Machine-learning estimates for real and hypothetical materials

cubic ZrCoNi4 intermetallic (space group F-43m) | ML-DFT-r2SCAN | bulk modulus K 197 GPa
amorphous Bi58Ni16Sc14Nb12 oxide | ML-r2SCAN+rVV10 (remark: a learned potential made the glass) | mass density 7.36 g/cm^3
triclinic neodymium rhenium boride (Nd8Re13B12) (space group P1) | ML-DFT-r2SCAN (remark: 4f levels left out) | estimated band gap 0.00 eV
monoclinic sodium silicide (NaSi) (space group C2/c), substitutional Ga on the Si site | ML-DD-RSH-CAM (remark: further charges may be stable) | (-1/0) acceptor level above the valence band 0.76 eV
amorphous Sr21.5Ge19O59.5 | ML-r2SCAN+rVV10 (remark: a learned potential made the glass) | mass density 4.51 g/cm^3
trigonal zinc calcium oxide (Zn3Ca6O11) (space group P-3m1) | ML-r2SCAN+U | enthalpy of formation -2.39 eV per atom
amorphous Si70Sc30 oxynitride with 39% N | ML-r2SCAN with HSE06's shift (remark: a learned potential made the glass; this method failed a lab check) | estimated band gap energy by the Tauc method 4.57 eV
(101)-oriented orthorhombic Zr2N2S surface (space group Immm) | ML-DFT-r2SCAN | surface energy γ 1.07 J m⁻²